Machine-learning estimates, not calculations

tetragonal Cs2HgO2(101) with a hexagonal LaCu2(10-10) overlayer; ML-r2SCAN+rVV10 (remark: this method failed a lab check: work of separation); work of separation per unit area: 1.78 J m-2